According to ML-r2SCAN+rVV10 with HSE06 band edges, a Ta2Se3(10-1) (P2_1/m)/InSe(0001) (P6_3/mmc) Schottky contact (remark: this method failed a lab check) has an electron barrier of 0.0 eV.